Fm-3m Li2S(110) on Pm-3m SrZrO3(100), fit 3; ML-r2SCAN+rVV10 with HSE06 band edges; E_v(Li₂S) - E_v(SrZrO₃): 1.14 eV
Ag6 Ga3 La9 Ni2 Pt4 (C2/m); ML-r2SCAN; modulus of rigidity: 20.5 GPa
Au3 Ge1 (Pm3̄m); ML-PBEsol; resistivity ρ at 300 K: 23.4 μΩ cm
Nb₀.₉Mg₀.₁O₁.₄₃N₀.₆₁ in contact with silicon; ML-r2SCAN with hybrid band edges (remark: a learned potential made the glass; this method failed a lab check); electron tunneling barrier: -0.14 eV